These notes report only estimates from a machine-learned model of what the named methods would give, not calculations or measurements. Some random noise has been added.

For a silver–nitrogen defect pair (Agᵢ–N_O) in hexagonal lanthanum sesquioxide, we find the surrogate HSE E_bind for neutral defects (energy cost of separating the pair) to be 3.33 eV.
The predicted E_bind (neutral pair from neutral constituents, > 0 is attractive) for Be substituting for Zn complexed with interstitial Pt in cubic ZnS, using surrogate HSE, is about 1.30 eV.
The E_bind (neutral defects, > 0 is attractive) that surrogate HSE assigns to zirconium at an interstitial site adjacent to iron at an interstitial site in h-BN (P6_3/mmc) is 2.09 eV.
Surrogate HSE E_bind for neutral defects (positive if bound) for Ag in an interstitial position neighboring Au in an interstitial position in tetragonal TiSrO₃ (No. 140): 1.7 eV.
The surrogate HSE data give the complex binding energy (neutral defects, > 0 is attractive) for As incorporated on the O sublattice adjacent to Si incorporated on the O sublattice in rhombohedral LaAlO$_3$ as 2.28 eV.
The surrogate HSE number for the complex binding energy for neutral pair from neutral constituents (isolated defects minus complex) of interstitial Sc neighboring interstitial Fe in cubic scandium(III) oxide (Ia-3, cubic) is 0.22 eV.
